Machine-learning estimates, not calculations

Q: What does surrogate r2SCAN+rVV10 give for cubic Co2MnGa(100) on cubic PbSe(100) (remark: this method failed a lab check: work of separation)?
A: The separation work is 1.7 J/m².

Task: estimate the surrogate r2SCAN+rVV10 result for hexagonal Sc5Si3(10-10) on orthorhombic Ag2SO4(011) (remark: this method failed a lab check: work of separation).
Answer: separation work 2.8 J/m²

Task: estimate the surrogate r2SCAN+rVV10 result for rhombohedral RbTbSe2(0001) on rhombohedral RbLuSe2(0001).
Answer: separation work 1.2 J/m²

Task: estimate the surrogate r2SCAN+rVV10 result for P63/mmc Pt2B(0001) on Pm-3n Nb3Sn(110).
Answer: separation work 4.7 J/m²

Task: estimate the surrogate r2SCAN+rVV10 result for bcc Mo(111) on rhombohedral SnSb2Te4(0001) (remark: this method failed a lab check: work of separation).
Answer: separation work 2.1 J/m²

Task: estimate the surrogate r2SCAN+rVV10 result for Ag(001) on a TiAl-terminated Ti3AlN(111) substrate (remark: this method has passed no lab check, and failed one on pairs that react).
Answer: ideal work of separation (W_sep) 2.8 J/m²

Q: What does surrogate r2SCAN+rVV10 give for P-6m2 TaN(10-10) on P213 RuSi(100) (remark: this method failed a lab check: work of separation)?
A: The separation work is 2.6 J/m².

Task: estimate the surrogate r2SCAN+rVV10 result for fluorite-type PrH2(110) on orthorhombic Ge2ON2(110) (remark: this method failed a lab check: work of separation).
Answer: separation work 2.4 J/m²